Estimates, from a fitted model

Each compound, then its ML-estimated heat of formation [eV/atom]
CeDyO3, -3.9
cubic YRu2 (Fd-3m, #227), -0.26
cubic AlVRh2 (Fm-3m, #225), -0.66
LiTbZnAs2, -1.0
CrFSe, -1.7